Rough figures, taken from calculations and perturbed at random

diamond cubic Si, substitutional N on the Si sublattice beside an In atom occupying a Si site by approximate HSE06 -> binding energy of the neutral pair 2.52 eV
polar orthorhombic HfO2 in Pca21, Si substituting for Hf paired with one Sr atom in place of a host Hf atom at nearest-neighbour distance by approximate HSE06 (remark: the host may rearrange around Si_Hf–Sr_Hf(0)) -> binding energy of the 0 complex 1.71 eV
α-Al2O3, interstitial Sb atoms [+5] by approximate r2SCAN (remark: In r2SCAN a form with the displaced host atom further from the guest, or the host further rearranged, lies up to 0.7 eV below the lowest compact form) -> hopping barrier for long-range diffusion (in all three dimensions) 4.7 eV
monoclinic ZrO2, La on Zr's site next to Si on Zr's site by approximate HSE06 -> 0/-1 ionization level above the VBM 1.6 eV